Properties predicted by machine learning (not calculations):

Within ML-r²SCAN, Ba$_{2}$O$_{24}$Pd$_{3}$RaSe$_{6}$ [C2/m] is found to have a phonon band center of 372 cm^-1. Ca$_{7}$Nb$_{4}$O$_{35}$Sc$_{12}$ [R3] was studied in ML-r²SCAN, where its Young's modulus E equals 185 GPa.